- ordered Mg0.75Zn0.25Cl2 in R-3m, No. 166: ML-r2SCAN+rVV10 shifted to the HSE06 gap 589 nm birefringence 0.034
- K2CoGeTe4 in I-4: ML-r2SCAN shifted to the HSE06 gap 589 nm birefringence 0.55
- K2SrCd2Se4 in C2/m, No. 12: ML-r2SCAN+rVV10 shifted to the HSE06 gap 589 nm birefringence 0.093
- Tl2Hf(LaO3)2 in C2: ML-r2SCAN+rVV10 shifted to the HSE06 gap 589 nm birefringence 0.095
- Cu2WO6 in P21, No. 4: ML-r2SCAN shifted to the HSE06 gap + SOC 589 nm birefringence 1.12
- Ba2SiS4 in Pnma, No. 62: ML-r2SCAN+rVV10 shifted to the HSE06 gap 589 nm birefringence 0.049
- NiAs2F12 in P-1: ML-r2SCAN+U+rVV10 shifted to the HSE06 gap 589 nm birefringence 0.0072
- Si6H14F4P2O2Zr in P-1: ML-r2SCAN+rVV10 shifted to the HSE06 gap 589 nm birefringence 0.094
- Cd8AsP3Cl4 in R-3m, No. 166: ML-r2SCAN+rVV10 shifted to the HSE06 gap 589 nm birefringence 0.133
- LaHf2ScGe2S9 in P3, No. 143: ML-r2SCAN shifted to the HSE06 gap 589 nm birefringence 0.249
- LaAlMoO6 in P312, No. 149: ML-r2SCAN shifted to the HSE06 gap 589 nm birefringence 0.040
- K6InGaSe6 in Cm, No. 8: ML-r2SCAN+rVV10 shifted to the HSE06 gap 589 nm birefringence 0.060